Predictions of a model fitted to DFT (not simulated directly):

| compound | symmetry | theory | shear modulus [GPa] |
|---|---|---|---|
| Hf3TiC4 | R-3m | ML-r²SCAN | 189 |